Output of a DFT surrogate for known or invented materials (not calculations).

hexagonal Nb₄NiS₈ in P6₃/mmc, hexagonal, (0001) facet
functional: ML-r²SCAN
Ead of H using r²SCAN: -0.13 eV

interface of GaAs₁₋ₓSbₓ (x = 0.5) with In₀.₄₃₇₅Ga₀.₅₆₂₅As₀.₇₅Sb₀.₂₅, strained to InP (110)
functional: ML-HSE06 with spin–orbit coupling
remark: this method failed a lab check
valence-band edge of GaAs₀.₅Sb₀.₅ above that of In₀.₄₃₇₅Ga₀.₅₆₂₅As₀.₇₅Sb₀.₂₅: 0.06 eV

interface of In₀.₆₂₅Al₀.₂₅Ga₀.₁₂₅P with GaAs, strained to In₀.₄₃₇₅Ga₀.₅₆₂₅P (001)
functional: ML-HSE06 with spin–orbit coupling
remark: this method failed a lab check
valence-band edge of In₀.₆₂₅Al₀.₂₅Ga₀.₁₂₅P above that of GaAs: -0.55 eV

Li3Zn2Cd2Al3S10 in P21
functional: ML-r²SCAN, without spin-orbit coupling, over all directions
me*: 0.31 m0

hexagonal SnRbIO₆ in P6₃22, hexagonal
functional: ML-r²SCAN
isotropic average of the lattice thermal conductivity tensor at 300 K without isotopic disorder (phonon Boltzmann equation, r2SCAN meta-GGA): 4.8 W m-1 K-1

Bi₃Pt on top of amorphous HfO₂, with 4.5 interfacial O atoms per nm²
functional: ML-r²SCAN
remark: a learned potential made the glass; this method failed a lab check
effective metal work function: 5.04 eV

trigonal CdHgTe₂ in P3m1, trigonal, substitutional P on the Cd site (P_Cd), defect formation energy minimized over growth conditions
functional: ML-r²SCAN+rVV10 with HSE06 band edges
remark: further charges may be stable
defect formation energy with EF halfway between the VBM and CBM: 0.97 eV

rhombohedral SnAu₂Ir₃ in R32, rhombohedral, (101̄1) facet
functional: ML-r²SCAN
surface energy per unit area: 1.34 J m⁻²

interface of InₓGa₁₋ₓAs (x = 0.375) with Zn₀.₅Mg₀.₅Se₀.₄₃₇₅Te₀.₅₆₂₅, strained to GaAs (001)
functional: ML-HSE06 with spin–orbit coupling
remark: this method failed a lab check
conduction-band edge of Zn₀.₅Mg₀.₅Se₀.₄₃₇₅Te₀.₅₆₂₅ above that of In₀.₃₇₅Ga₀.₆₂₅As: 0.77 eV

trigonal Ga₂Mg₂Se₃S₂ in P3̄m1, trigonal
functional: ML-evGW0
estimated band gap Eg: 2.54 eV

melt-quenched amorphous Ga34Sb14S52
functional: ML-r²SCAN+D3
remark: a learned potential made the glass
energy of formation: -0.54 eV/atom

crystalline Ru₃Zr on top of amorphous Al₂O₃
functional: ML-r²SCAN
remark: a learned potential made the glass
unrelaxed Wad: 3.02 J m⁻²

melt-quenched amorphous Ga17Zn10Se54S19
functional: ML-r²SCAN+rVV10
remark: a learned potential made the glass
mass per unit volume: 4.16 g cm⁻³

monoclinic NpAsO in P2₁/m, monoclinic
functional: ML-HSE06
estimated band gap Eg: 0.00 eV

Y3InTe6 in Cmc21, In migration by the vacancy mechanism, charge: 1, path: the easiest
functional: ML-r²SCAN on a learned potential's paths
activation barrier for hopping: 1.04 eV

rhombohedral WSr₃O₆ in R3̄, rhombohedral, substitutional N on the O site (N_O), defect formation energy minimized over growth conditions
functional: ML-r²SCAN with HSE06 band edges
remark: further charges may be stable
defect formation energy with EF halfway between the VBM and CBM: 2.00 eV

cubic GaRu₃C in Pm3̄m, cubic, neutral missing C atom (v_C), C-rich
functional: ML-r²SCAN
E_f: -0.07 eV

BaCa(CO3)2 in P21/m, neutral Ca vacancy, Ca-rich
functional: ML-r²SCAN+U
E_f: 10.55 eV

Pb₅S₂I₆ in bilayer form
functional: ML-r²SCAN+rVV10
remark: this method failed a lab check
energy per unit area required to separate the layers: 0.220 J m⁻²

I41md NbP(103) on Fd-3m Ge(111), fit 3
functional: ML-r²SCAN+rVV10 with HSE06 band edges
remark: this method failed a lab check
n-type Schottky barrier height: 0.62 eV

glassy Si₀.₆₂Al₀.₃₂Ca₀.₀₆O₁.₇₈
functional: ML-r²SCAN
remark: a learned potential made the glass
static dielectric constant: 5.28

ML Sb₂Te₃/1T-TaSe₂
functional: ML-r²SCAN+rVV10 with HSE06 band edges
remark: this method failed a lab check
n-type Schottky barrier height: 0.39 eV

rhombohedral Rh₃RuY₂ in R3̄m, rhombohedral
functional: ML-r²SCAN
E_form: -0.66 eV/atom

rhombohedral PdS₂ in R3̄m, rhombohedral
functional: ML-r²SCAN+D4
incompressibility: 42.0 GPa